# Approximate values from a learned model for real and hypothetical materials (not calculations)

Ni2RuRhSi2O2 [P-4m2] was studied in ML-r²SCAN, where its interband ε2 (5 eV) equals 6.24.